Task: estimate the ML-r2SCAN+U and HSE06 result for triclinic SmHoV2O7 (P-1).
Answer: high-frequency dielectric constant 4.66

Task: estimate the ML-r2SCAN result for rhombohedral Cs6Si2GeTe3S6 (R-3m).
Answer: high-frequency dielectric constant 3.81

Task: estimate the ML-HSE06 result for orthorhombic Y2NCl3 (Ibam).
Answer: high-frequency dielectric constant 3.72

Q: What does ML-r2SCAN give for orthorhombic GeTcO4Cl (Pmn2_1)?
A: The high-frequency dielectric constant is 4.74.

Q: What does ML-r2SCAN and HSE06 give for monoclinic CsSrDyMnZnSe5 (P2_1/c)?
A: The high-frequency dielectric constant is 5.06.

Q: What does ML-HSE06 give for tetragonal Na2S2O7 (P4_122)?
A: The high-frequency dielectric constant is 2.16.

Q: What does ML-r2SCAN and HSE06 give for monoclinic BeCr2Se4 (P2_1/c)?
A: The high-frequency dielectric constant is 9.3.

Task: estimate the ML-r2SCAN result for rhombohedral ScInTe3 (R3m).
Answer: high-frequency dielectric constant 9.9

Q: What does ML-r2SCAN give for AlGeSiP (Pmc21)?
A: The high-frequency dielectric constant is 10.4.

Task: estimate the ML-r2SCAN result for hexagonal Dy3CuSnS7 (P6_3).
Answer: high-frequency dielectric constant 7.12

Task: estimate the ML-HSE06 result for Mg3B6C8 (P21/c).
Answer: high-frequency dielectric constant 7.13

Task: estimate the ML-r2SCAN result for monoclinic NiGe2SiO7 (P2_1/c).
Answer: high-frequency dielectric constant 3.47

Task: estimate the ML-HSE06 result for hexagonal Sc3FeInS7 (P6_3).
Answer: high-frequency dielectric constant 6.72

Task: estimate the ML-r2SCAN result for RbCdF3 (Pm-3m).
Answer: high-frequency dielectric constant 2.29

Q: What does ML-HSE06 give for triclinic Y4MgCr3Cu6O15 (P-1)?
A: The high-frequency dielectric constant is 4.77.

Task: estimate the ML-HSE06 result for monoclinic SrTiPbO5 (P2_1/c).
Answer: high-frequency dielectric constant 4.26